Machine-learning estimates, not calculations

{"formula": "A15 W(100)/tetragonal Zr₃Ge(100) interface", "xc": "estimated r2SCAN+rVV10", "ideal work of separation (W_sep) [J m⁻²]": 4.56}